Estimated by a model fitted to DFT

When interstitial Hf adjacent to a vanadium interstitial in m-hafnium oxide is calculated with estimated hybrid DFT (HSE06), the binding energy (positive if they attract) (Hf_i(+2) + vanadium_i(+1) → Hf_i–vanadium_i(+3)) is 0.69 eV.